Estimates, from a fitted model

# ML-estimated volume per atom [Å³]; ML-estimated enthalpy of formation ΔH_f [eV per atom]
O₆OsPtZn₂, 10.96 -1.2
BiEu₂InTe₅, 33.6 -1.0
SSmTl, 25.8 -1.4
CeGa₁₀Ru₂ (Cmcm, No. 63), 17.18 -0.41
I₃La₃Sr, 37.8 -1.4
CaFHO, 12.14 -2.8
As₂Eu₂O₅, 15.82 -2.4
I7H4Cl4FGa0.03Al0.97O (P21/m), 27.3 -0.73
PSn₂, 24.1 -0.13
HoPr₂, 33.1 -0.07
ZrPdAl, 17.44 -0.8
SbW, 19.55 0.08
Sm2CoMgO6, 11.15 -2.9
Co₂GaTe, 16.14 -0.22
PtTl₄Yb (Cmcm, No. 63), 24.7 -0.36
Ag₃Cu₅O₄ (P2₁/c, No. 14), 14.29 -0.46
AlAs₂, 21.1 -0.37
LaNO4, 13.12 -1.8
RbSr4(BN2)3, 16.71 -1.2
Cl₄H₈N₂O₁₂Sb₄Sr₃, 14.27 -1.5
As₁₁K₅Zn₁₄, 22.3 -0.43
BrNaO₄ (I4₁/amd, No. 141), 14.11 -0.42
NdH₃CSeO₇, 11.43 -1.7
CsBr0.9I0.1 (Pm-3m), 41.0 -2.1